Estimates for ideal, clean interfaces

When Sr(0001)/Ir3Si4(100) is calculated with ML-predicted r²SCAN+rVV10, the work of separation is 2.34 J/m². We ran ML-predicted r²SCAN+rVV10 on P4/mmm TiAl(101) on R-3m RbTmS2(10-14) (remark: this method failed a lab check: work of separation) and found that its work of separation is 1.24 J/m². We ran ML-predicted r²SCAN+rVV10 on Pm-3m CoGa(111) on P63/mmc Ti2AlN(0001) and found that its work of separation is 5.12 J/m². When NbPd3(112)/K2Te(111) is calculated with ML-predicted r²SCAN+rVV10 (remark: this method failed a lab check: work of separation), the work of separation is 0.98 J/m². We ran ML-predicted r²SCAN+rVV10 on NdMg2(110)/RbSmSe2(10-14) (remark: this method failed a lab check: work of separation) and found that its work of separation is 0.97 J/m². When ScSi(001)/Ta2N(10-10) is calculated with ML-predicted r²SCAN+rVV10, the work of separation is 3.17 J/m². When P63/mmc Ti2GaC(0001) on Pm-3m TbHg(100) is calculated with ML-predicted r²SCAN+rVV10, the work of separation is 3.3 J/m². When TaAs2(20-1)/Nb5Se4(110) is calculated with ML-predicted r²SCAN+rVV10, the work of separation is 1.73 J/m².